Estimates for ideal, clean interfaces

At the ML-predicted r²SCAN+rVV10 level, P63/mmc Hf(0001) on F-43m AlP(110) (remark: this method failed a lab check: work of separation) shows a work of separation per unit area of 2.59 J m-2.

At the ML-predicted r²SCAN+rVV10 level, cubic CaS (100) on orthorhombic FeP2 (010) shows a work of separation per unit area of 0.47 J m-2.

According to ML-predicted r²SCAN+rVV10, hexagonal NiAs (10-10) on trigonal Pr2O2S (0001) (remark: this method failed a lab check: work of separation) has a work of separation per unit area of 0.73 J m-2.

According to ML-predicted r²SCAN+rVV10, Fm-3m Pb(100) on P42/mnm SnO2(100) (remark: this method failed a lab check: work of separation) has a work of separation per unit area of 0.62 J m-2.

At the ML-predicted r²SCAN+rVV10 level, Fm-3m K2PdCl6(111) on R-3m KDyS2(0001) shows a work of separation per unit area of 0.47 J m-2.

At the ML-predicted r²SCAN+rVV10 level, antifluorite Ir2P (110) on tetragonal Ni2B (211) shows a work of separation per unit area of 3.93 J m-2.

At the ML-predicted r²SCAN+rVV10 level, C11b TaNi2 (001) on monoclinic Nb2Se (001) shows a work of separation per unit area of 2.23 J m-2.

At the ML-predicted r²SCAN+rVV10 level, P-3m1 SrMg2Sb2(0001) on Pm-3m BaZrO3(110) shows a work of separation per unit area of 0.99 J m-2.